* Sr4Zn3Si (#55): ML-r²SCAN sunlight absorbed by an opaque piece 45.7 %
* MgAg2Sn2 (#129): ML-r²SCAN sunlight absorbed by an opaque piece 27.7 %
* Ba2MgAg4In3 (P4/mmm): ML-r²SCAN sunlight absorbed by an opaque piece 31.9 %
* CaSc2Pt4Zn (#166): ML-r²SCAN sunlight absorbed by an opaque piece 33.7 %